Estimated by a model fitted to DFT

According to ML-estimated HSE06, the Ag–Mg complex (Ag_Hf–Mg_Hf) in hafnium oxide HfO2 [#29] (remark: shallow levels aren't counted) has a double acceptor level (-/2-) above Ev of 1.54 eV.